Values estimated by a neural network for known or invented materials (not calculations).

When the In0.125Al0.875As0.5625Sb0.4375/InxAl1−xAs (x = 0.5) heterojunction on In0.375Ga0.625As(001) is calculated with ML-HSE06 + spin-orbit coupling (remark: this method failed a lab check), the band offset CBM(In0.5Al0.5As) − CBM(In0.125Al0.875As0.5625Sb0.4375) is -0.3 eV.
We ran ML-r²SCAN+rVV10 on Ti(0001)/La2SiO5(100) (remark: this method failed a lab check) and found that its work of separation (WoS) is 1.8 J m-2.
When In0.5Al0.1875Ga0.3125As/InAs0.25P0.75 on InP(001) is calculated with ML-HSE06 + spin-orbit coupling (remark: this method failed a lab check), the band offset VBM(In0.5Al0.1875Ga0.3125As) − VBM(InAs0.25P0.75) is 0.2 eV.
When BaSr2LaAg in P4/mmm is calculated with ML-r2SCAN meta-GGA, the shear modulus of elasticity is 10 GPa.
When BaSn0.25Ti0.75O3/SrSnO3 on AgTaO3(001) is calculated with an ML model of a dielectric-dependent hybrid + spin-orbit coupling (remark: this method failed a lab check), the band offset VBM(BaSn0.25Ti0.75O3) − VBM(SrSnO3) is 0.7 eV.
When YMg5Se6 in P2/m is calculated with ML-r2SCAN meta-GGA, the bulk modulus B is 66 GPa.
When amorphous zirconium silicon lanthanum oxynitride (Si/(Zr+Si+La) = 0.17, La/(Zr+Si+La) = 0.07, N/(N+O) = 0.5) is calculated with ML-r²SCAN+rVV10 (remark: a learned potential made the glass), the material density is 5.3 g/cc.
We ran ML-r2SCAN meta-GGA on Zn3(AsO4)2 (100) in P21/c (from the bulk band edges) and found that its VBM depth below vacuum is 7.7 eV.
We ran ML-r²SCAN+rVV10 on C38H38O2 (101) in P-1 and found that its VBM depth below vacuum is 5.1 eV.
When Ge on P's site in Sr3P4 in Fdd2 is calculated with ML-DD-RSH-CAM (remark: further charges may be stable), the E(+/0) - E_VBM is 0.3 eV.
We ran ML-r²SCAN+rVV10 on Gd2O2IBr in P4mm and found that its hole effective mass is 1.1 m_e.
When NiGaZnIn in Pmmm is calculated with ML-r2SCAN meta-GGA, the bulk modulus B is 99 GPa.
We ran ML-r2SCAN meta-GGA on LiSrCu (021) in C2/m and found that its work function Φ is 2.6 eV.
When an YH2/AlN(000-1) stack is calculated with ML-r²SCAN with HSE06 band edges (remark: this method failed a lab check), the φ_Bn is 2.4 eV.
When the InP/Al0.75Ga0.25As0.0625Sb0.9375 heterojunction on InAs(001) is calculated with ML-HSE06 + spin-orbit coupling (remark: this method failed a lab check), the band offset CBM(Al0.75Ga0.25As0.0625Sb0.9375) − CBM(InP) is 0.9 eV.
When BaTi0.5Ge0.5O3/LaScO3 on BaTiO3(001) is calculated with an ML model of a dielectric-dependent hybrid + spin-orbit coupling (remark: this method failed a lab check), the band offset CBM(LaScO3) − CBM(BaTi0.5Ge0.5O3) is 1.9 eV.
When HfScGa4Ni2Au in P-6m2 is calculated with ML-r2SCAN meta-GGA, the E_f is -0.6 eV per atom.
When AgPaO3 in R-3c is calculated with ML-r²SCAN, quasi-harmonic to first order, the direction-averaged linear expansion coefficient α_L(300 K) computed with the r2SCAN functional is 5 ppm/°C.
We ran ML-r²SCAN+rVV10 with HSE06 band edges on ML WSe2 on a NbN(100) electrode (remark: this method failed a lab check) and found that its φ_Bn is 0.3 eV.
When GdMoO4 in C2/c is calculated with ML-HSE06 hybrid DFT, the high-frequency relative permittivity is 4.8.
When Hf2Ge(101) (I4/mcm) deposited on CaTiO3(001) (Pnma) is calculated with ML-r²SCAN+rVV10 with HSE06 band edges (remark: this method failed a lab check), the φ_Bn is 0.2 eV.
When Mg2Au3Ge5 in Ibam is calculated with ML-r2SCAN meta-GGA, the E_f is -0.1 eV per atom.
When Pb(111) on SnO2(100) (rutile structure) is calculated with ML-r²SCAN+rVV10 with HSE06 band edges, the φ_Bn is -0.7 eV.
When GaAs0.6875Sb0.3125/In0.25Al0.6875Ga0.0625As on GaAs(001) is calculated with ML-HSE06 + spin-orbit coupling (remark: this method failed a lab check), the band offset CBM(In0.25Al0.6875Ga0.0625As) − CBM(GaAs0.6875Sb0.3125) is 0.1 eV.
When a Pt vacancy in La2Pt2O5 in P42/m (growth conditions giving the lowest defect formation energy) is calculated with ML-r²SCAN with HSE06 band edges (remark: further charges may be stable), the formation energy with the Fermi level at midgap is 0.3 eV.
When Sc4Zn5Ge4 (112) in P-4m2 is calculated with ML-r²SCAN+rVV10, the work function Φ is 4.3 eV.
When Ta35MoN18 in Cm is calculated with ML-r2SCAN meta-GGA, the intraband plasma frequency is 2.5 eV.
When BaCaGaAl in C2/c is calculated with ML-r2SCAN meta-GGA, the intraband plasma frequency is 2.1 eV.
We ran ML-r2SCAN meta-GGA on Sr2AlH7 in C2/c and found that its r2SCAN-BTE orientationally averaged lattice thermal conductivity at 300 K in the isotopically pure limit is 4 W/(m·K).
When a-Zn0.55Si0.24Ga0.21O1.34 is calculated with ML-r²SCAN+rVV10 (remark: a learned potential made the glass), the material density is 4.5 g/cc.
We ran ML-r²SCAN with HSE06's shift on a-Si0.64Al0.27Ba0.09O1.78 (remark: a learned potential made the glass; this method failed a lab check) and found that its estimated Tauc optical gap is 6.6 eV.
When Y2IrHgBi4 in Amm2 is calculated with ML-r2SCAN meta-GGA, the intraband plasma frequency is 3.6 eV.